Surrogate-model predictions

Pnma LaBO3(101) on Pnna GeAsSe(001) was studied in estimated r²SCAN+rVV10, where its work of separation equals 0.36 J/m². P-3m1 ZrSe2(0001) on Cmc21 Rb2S3(110) was studied in estimated r²SCAN+rVV10, where its work of separation equals 0.3 J/m². Within estimated r²SCAN+rVV10, the TiB₂(101̄2)/BAsO₄(100) interface (remark: this method failed a lab check: work of separation) is found to have a work of separation of 3.01 J/m². Within estimated r²SCAN+rVV10, the W₂C(010)/RuO₂(110) interface is found to have a work of separation of 3.8 J/m². Pnma NiGe(101) on I4/mmm Dy2O2Te(103) was studied in estimated r²SCAN+rVV10 (remark: this method failed a lab check: work of separation), where its work of separation equals 1.25 J/m². the VH₂(110)/VB(010) interface was studied in estimated r²SCAN+rVV10, where its work of separation equals 5.16 J/m². Cmcm NbB(001) on P-3m1 TiTe2(0001) was studied in estimated r²SCAN+rVV10, where its work of separation equals 1.36 J/m². P63/mmc Ru(0001) on R-3m Bi2Te3(0001) was studied in estimated r²SCAN+rVV10 (remark: this method failed a lab check: work of separation), where its work of separation equals 1.59 J/m². Within estimated r²SCAN+rVV10, the MgPd(111)/V(110) interface is found to have a work of separation of 3.51 J/m². Within estimated r²SCAN+rVV10, the TiAl-terminated antiperovskite-type Ti₃AlN(111)/Pb(001) interface (remark: this method has passed no lab check, and failed one on pairs that react) is found to have a work of separation of 1.92 J/m². Fm-3m VH2(110) on P4/mmm CoPt(001) was studied in estimated r²SCAN+rVV10, where its work of separation equals 4.01 J/m². Within estimated r²SCAN+rVV10, the GeS₂(001)/Ag₂ZnSiS₄(010) interface is found to have a work of separation of 0.23 J/m². P4/mmm NbRu(110) on I4/mcm Co2B(110) was studied in estimated r²SCAN+rVV10, where its work of separation equals 5.54 J/m². Within estimated r²SCAN+rVV10, the NdPt₂(100)/ZnGa₂Se₄(100) interface (remark: this method failed a lab check: work of separation) is found to have a work of separation of 1.84 J/m². the NiAl(110)/AlAs(110) interface was studied in estimated r²SCAN+rVV10 (remark: this method failed a lab check: work of separation), where its work of separation equals 1.56 J/m². the LaMg₃(100)/KF(100) interface was studied in estimated r²SCAN+rVV10 (remark: this method failed a lab check: work of separation), where its work of separation equals 0.64 J/m². the TaAs(101)/PtGe₂(110) interface was studied in estimated r²SCAN+rVV10, where its work of separation equals 1.8 J/m². the TaRu(101)/Cu₃Ge(100) interface was studied in estimated r²SCAN+rVV10, where its work of separation equals 3.66 J/m². Within estimated r²SCAN+rVV10, the K₂Se(110)/MgO₂H₂(0001) interface is found to have a work of separation of 0.42 J/m². the ScB₂(101̄1)/MgPd(110) interface was studied in estimated r²SCAN+rVV10, where its work of separation equals 2.65 J/m². Within estimated r²SCAN+rVV10, the Re(101̄0)/GaAs(111)A interface (remark: this method failed a lab check: work of separation) is found to have a work of separation of 2.63 J/m². Within estimated r²SCAN+rVV10, the Co₂FeGa(100)/Al(100) interface is found to have a work of separation of 4.83 J/m². Within estimated r²SCAN+rVV10, the CuAl(001)/Sr₂Nb₂O₇(010) interface (remark: this method failed a lab check: work of separation) is found to have a work of separation of 1.42 J/m². Within estimated r²SCAN+rVV10, the rhombohedral perovskite-type LaAlO₃(101̄4)/CuZn(110) interface (remark: this method failed a lab check: a work of adhesion's change between two substrates) is found to have a work of separation of 1.09 J/m².